Estimates for ideal, clean interfaces

Formula, Functional, Remark, Work of separation [J/m²]
cubic HfRu(100) covered by monoclinic Nb2Se(001), estimated r2SCAN+rVV10, -, 2.9
Pmmn RuB2(100) on Pm-3m TlBr(110), estimated r2SCAN+rVV10, this method failed a lab check: work of separation, 0.9
orthorhombic Ca3SiO(100) covered by orthorhombic ScAlN2(110) [wurtzite (10-10)], estimated r2SCAN+rVV10, -, 1.7
orthorhombic SiS2(110) covered by fcc Ag(110), estimated r2SCAN+rVV10, this method failed a lab check: work of separation, 0.4
F-43m GaP(100) on Cmc21 HfGeTe4(010), estimated r2SCAN+rVV10, -, 0.3
rock-salt MgO(100) covered by cubic RbF(100), estimated r2SCAN+rVV10, -, 0.4
C40 NbGe2(10-10) covered by cubic NiAl(110), estimated r2SCAN+rVV10, -, 2.5
δ-NbN(100) covered by hcp Er(10-11), estimated r2SCAN+rVV10, -, 3